Surrogate-model predictions

Task: estimate the estimated HSE06 result for F on O's site next to La on Hf's site in polar orthorhombic HfO2.
Answer: binding energy (attraction positive) for F_O(+1) + La_Hf(0) → F_O–La_Hf(+1) 0.25 eV

Task: estimate the surrogate HSE06 result for Ti at a site normally held by Ga and the H interstitial on neighbouring sites in beta-Ga2O3 in C2/m.
Answer: binding energy for Ti_Ga(0) + H_i(+1) → Ti_Ga–H_i(+1) 0.02 eV

Task: estimate the estimated HSE06 result for the nearest-neighbour pair of the N-on-O substitution and a single Sc atom replacing Al in theta-Al2O3.
Answer: binding energy (positive if they attract) (N_O(+3) + Sc_Al(0) → N_O–Sc_Al(+3)) -0.05 eV

Q: What does ML-predicted HSE06 give for the O_Ge-Si_Ge pair in germanium (remark: shallow levels aren't counted)?
A: The +2/+1 ionization level above the VBM is 0.05 eV.

Task: estimate the ML-HSE06 result for the Ti_Si substitutional defect adjacent to Ti occupying one Si site in β-Si3N4 (remark: shallow levels aren't counted).
Answer: transition level above valence band (-1/-2) 4.19 eV

Q: What does ML-predicted HSE06 give for I on O's site next to Sr on Zr's site in monoclinic ZrO2?
A: The binding energy (positive if they attract) (I_O(+3) + Sr_Zr(0) + h⁺ → I_O–Sr_Zr(+4)) is 1.64 eV.

Task: estimate the ML-predicted HSE06 result for the nearest-neighbour configuration of Au substituting for C and Te occupying one Si site in 4H-SiC (remark: shallow levels aren't counted).
Answer: ε(+2/+1) above the valence band maximum 0.51 eV

Task: estimate the estimated r2SCAN result for migration of interstitial S in Si2N2O in Cmc21 (orthorhombic, charge +2).
Answer: rate-limiting migration barrier 0.95 eV

Q: What does ML-estimated HSE06 give for Li on Si's site next to N on O's site in α-quartz SiO2?
A: The association energy for Li_Si(-3) + N_O(-1) → Li_Si–N_O(-4) is -2.56 eV.

Q: What does estimated HSE06 give for the As_N-Hf_Al pair in wurtzite AlN (remark: shallow levels aren't counted)?
A: The ε(+4/+3) measured down from the conduction band edge is 5.46 eV.

Q: What does surrogate HSE06 give for a C atom occupying a Ga site paired with substitutional Te on the N sublattice in wurtzite GaN?
A: The binding energy (positive if they attract) (C_Ga(+1) + Te_N(+1) + 2 e⁻ → C_Ga–Te_N(0)) is 1.69 eV.

Task: estimate the surrogate HSE06 result for substitutional Ga on the Ti sublattice next to interstitial Ni in rutile TiO2.
Answer: binding energy (positive if they attract) (between neutral defects) 2.81 eV

Q: What does ML-HSE06 give for a complex of Be substituting for Ge and W replacing a Ge atom in quartz-type GeO2?
A: The binding energy in the neutral charge state is 4.72 eV.

Q: What does ML-predicted HSE06 give for a complex of substitutional In on the Zr site and Zn occupying one Zr site at nearest-neighbour separation in HfZrO4 in Pc (an ordered alloy)?
A: The charge-conserving binding energy for In_Zr(-1) + Zn_Zr(-2) → In_Zr–Zn_Zr(-3) is -0.17 eV.

Q: What does estimated HSE06 give for W substituting for Si paired with an extra, interstitial Cr atom in silicon?
A: The binding energy (positive if they attract) (Fermi level at the conduction band's bottom) is 0.92 eV.

Q: What does ML-predicted HSE06 give for interstitial Be adjacent to substitutional B on the Mg site in rock-salt MgO (remark: shallow levels aren't counted)?
A: The ε(+3/+1) measured down from the conduction band edge is 2.65 eV.

Q: What does estimated r2SCAN give for interstitial Zr diffusion in GaSb in F-43m (zinc-blende, charge +1)?
A: The migration barrier is 1.71 eV.

Task: estimate the ML-HSE06 result for In on B's site next to Sc on B's site in cubic BN.
Answer: binding energy (Fermi level at the valence band's top) 0.21 eV

Q: What does estimated HSE06 give for Ga substituting for As and a single Mg atom replacing Ga side by side in zinc-blende GaAs in F-43m (remark: shallow levels aren't counted)?
A: The E_C − ε(+1/0) is 1.22 eV.